{"formula": "YScO3–PbTiO3 heterointerface on a (001) KTaO3 substrate", "xc": "an ML model of a dielectric-dependent hybrid + spin-orbit coupling", "remark": "this method failed a lab check", "valence-band offset (YScO3 minus PbTiO3) [eV]": -1.14}
{"formula": "Y3Mg3Cd6Cu2Rh2", "sg": "R-3", "xc": "ML-DFT-r2SCAN", "unscreened plasma frequency [eV]": 3.90}
{"formula": "PuNaCl5", "sg": "C2/c", "xc": "ML-r2SCAN+rVV10", "predicted band gap [eV]": 1.08}
{"formula": "non-crystalline Al25.9Si9.6Na4.4O60.2", "xc": "ML-r2SCAN with HSE06's shift", "remark": "a learned potential made the glass; this method failed a lab check", "predicted Eg (Tauc) [eV]": 5.80}
{"formula": "W3Cl4", "sg": "Immm", "case": "neutral vacancy on the W sublattice, W-rich", "xc": "ML-DFT-r2SCAN", "ΔEf [eV]": 1.41}
{"formula": "ZnCr2O4(110) [Fd-3m]/GeS(100) [Pnma] interface", "xc": "ML-r2SCAN+rVV10", "remark": "this method failed a lab check", "W_sep [J/m^2]": 0.80}
{"formula": "BaP8", "sg": "P-1", "xc": "ML-DFT-HSE06", "ion-clamped dielectric constant": 9.2}
{"formula": "BiScRh5(001)", "sg": "I4/mmm", "xc": "an ML model of the study of adsorption in HSE06 (starting from r2SCAN's structures)", "CO adsorption energy (HSE06) [eV]": -1.65}
{"formula": "SiBiP", "sg": "P3m1", "xc": "ML-r2SCAN+rVV10", "bulk modulus B0 [GPa]": 42.0}
{"formula": "FeNa3Te2O9", "sg": "C2/m", "xc": "ML-r2SCAN+U", "elastic shear modulus [GPa]": 88}
{"formula": "NaCl(H2O)2 bilayer", "xc": "ML-r2SCAN+rVV10", "remark": "this method failed a lab check", "work of separation W_sep [J/m^2]": 0.443}
{"formula": "BiCsSb", "sg": "C2/m", "case": "vacancy on the Sb sublattice", "xc": "ML-DD-RSH-CAM", "remark": "further charges may be stable", "(+1/0) CTL above the VBM [eV]": 0.35}
{"formula": "In0.75Ga0.25As0.5Sb0.5/In0.5Ga0.5As on InP(001)", "xc": "ML-HSE06 + spin-orbit coupling", "remark": "this method failed a lab check", "conduction-band offset (In0.5Ga0.5As minus In0.75Ga0.25As0.5Sb0.5) [eV]": -0.18}
{"formula": "Li2SbO3", "sg": "Fddd", "xc": "ML-DFT-r2SCAN", "hole eff. mass [m_e]": 1.71}
{"formula": "SrCaSn(100) [Pnma]/Ge(110) [Fd-3m] stack", "xc": "ML-r2SCAN+rVV10 with HSE06 band edges", "valence-band offset (SrCaSn minus Ge) [eV]": -0.24}
{"formula": "Pd3Na4Cs2C6", "sg": "C2221", "case": "temperature: 300", "xc": "ML-DFT-r2SCAN", "direction-averaged phonon thermal conductivity of the isotopically pure crystal at 300 K from the Boltzmann transport equation with r2SCAN [W m-1 K-1]": 2.28}